Estimates, from a fitted model

# ML-estimated thermal conductivity [W m⁻¹ K⁻¹]; ML-estimated formation enthalpy [eV/atom]
AgBTe2: 2.02 0.05
Bi3BSeO9: 1.15 -1.41
Ti6Lu2Yb2Ho2O21: 1.98 -3.62
Mg2Ge0.59Si0.41: 3.96 -0.32
Zn2PF: 3.46 -1.22
CuKLi2 [I4/mcm]: 47.6 0.04
NdSe2: 3.15 -1.82
SiSe3: 1.98 -0.40
Lu2Nd2Sc2Si6O21: 3.35 -3.54
Cd0.6Pb0.4Se: 0.66 -0.57
Cs0.96Tl0.04F: 0.62 -2.80
Sr3Na0.95Li0.05IrO6: 2.06 -2.36
monoclinic MnK2O3 [C2/m]: 2.17 -1.90
Be2YbSb2: 5.1 -0.45
SeF4: 1.28 -1.68
Sm2Hf2S7: 1.01 -2.08
Ni0.14Co2.86Se4: 2.18 -0.35
Fe3Zr3Sb4: 4.26 -0.55